Output of a DFT surrogate for real and hypothetical materials (not calculations).

* Ca2GdPdO6 in Fm-3m: ML-r2SCAN E_form -2.25 eV/atom
* largely disordered Ti–a-HfSiO4 interface: ML-r2SCAN (remark: a learned potential made the glass; this method failed a lab check) effective metal work function 3.89 eV
* Ba2SiTe2S2 in P2_1/m, monoclinic: ML-HSE06 E_form -1.55 eV/atom
* tetragonal LaOBr(001)/tetragonal ZnSnAs2(100) heterojunction: ML-r²SCAN+rVV10 with HSE06 band edges valence-band edge of LaOBr above that of ZnSnAs2 -2.81 eV
* titanium-antimony-tellurium glass (9 at.% Ti, 13 at.% Sb and 78 at.% Te): ML-r²SCAN+rVV10 (remark: a learned potential made the glass) energy of formation -0.05 eV/atom
* Si11.6B10.1Ti7.6Al6.9O63.8 glass: ML-r²SCAN with HSE06's shift (remark: a learned potential made the glass; this method failed a lab check) predicted Eg (Tauc) 4.61 eV
* Cu8In3Sn in R3m, rhombohedral: ML-r2SCAN plasma frequency ωp 5.90 eV
* ZnIn2SeS3 in Fd-3m, cubic, neutral indium vacancy (VIn), In-rich: ML-r2SCAN E_f 4.79 eV